A fitted model's guesses for materials that may not exist:

ML-r2SCAN with HSE06 band edges run on Al20C10Se3S5O2 (P-1), V_{Al} defect, under the most favorable growth conditions for the defect (remark: further charges may be stable) finished: formation energy (E_F = E_g/2) = 4.8 eV
ML-r2SCAN with HSE06 band edges run on NiP2 (nickel diphosphide) (P2_1/c), S_{P} defect, under the most favorable growth conditions for the defect (remark: further charges may be stable) finished: formation energy (E_F = E_g/2) = 0.5 eV
ML-r2SCAN with HSE06 band edges run on Ag2ZnMg2GeTe6 (R32), Sb_{Te} defect, under the most favorable growth conditions for the defect (remark: further charges may be stable) finished: formation energy (E_F = E_g/2) = 1.4 eV
ML-r2SCAN with HSE06 band edges run on Hg5Zn6Mg5Ca4O20 (I-42m), O_{i} defect, under the most favorable growth conditions for the defect (remark: further charges may be stable) finished: formation energy (E_F = E_g/2) = 2.0 eV
ML-r2SCAN with HSE06 band edges run on In2BaO4 (P2_1/m), Y_{Ba} defect, under the most favorable growth conditions for the defect (remark: further charges may be stable) finished: formation energy (E_F = E_g/2) = 0.3 eV
ML-r2SCAN+rVV10 with HSE06 band edges run on SrAgSb (P63/mmc), Sr vacancy, in the growth that favours it most (remark: further charges may be stable) finished: formation energy (E_F = E_g/2) = 0.1 eV
ML-r2SCAN+rVV10 with HSE06 band edges run on TmCsSe2 (R-3m), Sb_{Se} defect, under the most favorable growth conditions for the defect (remark: further charges may be stable) finished: formation energy (E_F = E_g/2) = 1.3 eV
ML-r2SCAN+rVV10 with HSE06 band edges run on Sb2S3 (diantimony trisulfide) (Pnma), Fe_{Sb} defect, under the most favorable growth conditions for the defect (remark: further charges may be stable) finished: formation energy (E_F = E_g/2) = 0.9 eV
ML-r2SCAN+rVV10 with HSE06 band edges run on Cd2ZnS3 (Cc), Cd_{Zn} defect, under the most favorable growth conditions for the defect (remark: further charges may be stable) finished: formation energy (E_F = E_g/2) = 0.0 eV
ML-r2SCAN+rVV10 with HSE06 band edges run on MgSe (magnesium selenide) (P6_3mc), Se_{i} defect, under the most favorable growth conditions for the defect (remark: further charges may be stable) finished: formation energy (E_F = E_g/2) = 1.5 eV
ML-r2SCAN with HSE06 band edges run on AgCuCdSiSe4 (I-4), Li on Cd's site, in the growth that favours it most (remark: further charges may be stable) finished: formation energy (E_F = E_g/2) = 0.1 eV
ML-r2SCAN with HSE06 band edges run on pyrochlore thulium dititanate, Cl_{O} defect, under the most favorable growth conditions for the defect (remark: further charges may be stable) finished: formation energy (E_F = E_g/2) = 1.2 eV
ML-r2SCAN with HSE06 band edges run on AlZnLa3S7 (P6_3), Eu_{Zn} defect, under the most favorable growth conditions for the defect (remark: further charges may be stable) finished: formation energy (E_F = E_g/2) = 1.1 eV
ML-r2SCAN with HSE06 band edges run on BeZn4S5 (I-4), V_{Zn} defect, under the most favorable growth conditions for the defect (remark: further charges may be stable) finished: formation energy (E_F = E_g/2) = 0.8 eV
ML-r2SCAN+rVV10 with HSE06 band edges run on Bi2AcNa2KSe6 (C2/m), Na_{Bi} defect, under the most favorable growth conditions for the defect (remark: further charges may be stable) finished: formation energy (E_F = E_g/2) = 0.1 eV
ML-r2SCAN with HSE06 band edges run on In6TeO12 (R-3), F_{O} defect, under the most favorable growth conditions for the defect (remark: further charges may be stable) finished: formation energy (E_F = E_g/2) = -0.9 eV
an ML model of the study of a defect (r2SCAN, against HSE06's band edges) run on ScBi3O6 (R-3), F_{O} defect (remark: further charges may be stable) finished: defect formation energy (DFE) with E_F at the center of the band gap, under defect-favoring growth conditions = 0.0 eV
ML-r2SCAN with HSE06 band edges run on CuAlS2 (copper aluminium disulphide) (I-42d), H_{i} defect, under the most favorable growth conditions for the defect (remark: further charges may be stable) finished: formation energy (E_F = E_g/2) = 1.9 eV
ML-r2SCAN+rVV10 with HSE06 band edges run on GaTeCl (Pnnm), As_{Te} defect, under the most favorable growth conditions for the defect (remark: further charges may be stable) finished: formation energy (E_F = E_g/2) = 0.5 eV
ML-r2SCAN+rVV10 with HSE06 band edges run on AlSiS3 (C2/m), N on S's site, in the growth that favours it most (remark: further charges may be stable) finished: formation energy (E_F = E_g/2) = 1.8 eV
ML-r2SCAN+rVV10 with HSE06 band edges run on LaPS4 (I4_1/acd), Ca_{La} defect, under the most favorable growth conditions for the defect (remark: further charges may be stable) finished: formation energy (E_F = E_g/2) = 0.0 eV
ML-r2SCAN with HSE06 band edges run on BaTe4O9 (C2/c), F on O's site, in the growth that favours it most (remark: further charges may be stable) finished: formation energy (E_F = E_g/2) = 0.7 eV
an ML model of the study of a defect (r2SCAN, against HSE06's band edges) run on Mg2Si (dimagnesium silicide) (Fm-3m), Al_{i} defect (remark: further charges may be stable) finished: defect formation energy (DFE) with E_F at the center of the band gap, under defect-favoring growth conditions = 1.7 eV
ML-r2SCAN with HSE06 band edges run on Ti3Mg2O8 (P6_3mc), Cl_{O} defect, under the most favorable growth conditions for the defect (remark: further charges may be stable) finished: formation energy (E_F = E_g/2) = -0.6 eV
ML-r2SCAN with HSE06 band edges run on orthorhombic aluminium molybdate, Nb_{Mo} defect, under the most favorable growth conditions for the defect (remark: further charges may be stable) finished: formation energy (E_F = E_g/2) = 2.2 eV
an ML model of the study of a defect (r2SCAN, against HSE06's band edges) run on Ca4SiN4 (P2_1/c), Li_{i} defect (remark: further charges may be stable) finished: defect formation energy (DFE) with E_F at the center of the band gap, under defect-favoring growth conditions = 0.3 eV
ML-r2SCAN with HSE06 band edges run on BeCu2SiS4 (I-42m), H_{i} defect, under the most favorable growth conditions for the defect (remark: further charges may be stable) finished: formation energy (E_F = E_g/2) = 1.9 eV
an ML model of the study of a defect (r2SCAN, against HSE06's band edges) run on K2PbO2 (potassium plumbite) (P-1), N_{O} defect (remark: further charges may be stable) finished: defect formation energy (DFE) with E_F at the center of the band gap, under defect-favoring growth conditions = 2.9 eV
ML-r2SCAN+rVV10 with HSE06 band edges run on CaGeB3As2P3 (P2_1), La_{Ca} defect, under the most favorable growth conditions for the defect (remark: further charges may be stable) finished: formation energy (E_F = E_g/2) = 0.8 eV
ML-r2SCAN+rVV10 with HSE06 band edges run on Ga8InSb3P6 (P-1), P_{i} defect, under the most favorable growth conditions for the defect (remark: further charges may be stable) finished: formation energy (E_F = E_g/2) = 2.7 eV
ML-r2SCAN with HSE06 band edges run on CdHgMg2S4 (I-42m), Rb_{Cd} defect, under the most favorable growth conditions for the defect (remark: further charges may be stable) finished: formation energy (E_F = E_g/2) = 2.1 eV
an ML model of the study of a defect (r2SCAN, against HSE06's band edges, with one trapped carrier's self-interaction removed) run on Mg4Sb2O9 (P-3c1), Zn_{i} defect (remark: further charges may be stable) finished: defect formation energy (DFE) with E_F at the center of the band gap, under defect-favoring growth conditions = 1.2 eV